Machine-learning estimates, not calculations

fluorite CaF2, Ti_Ca-Li_i complex; ML-predicted HSE06 (remark: shallow levels aren't counted); +3/+2 thermodynamic level below the CBM: 5.58 eV
θ-Al2O3, N(i) carrying total charge +3; ML-HSE06; long-range migration barrier: 1.82 eV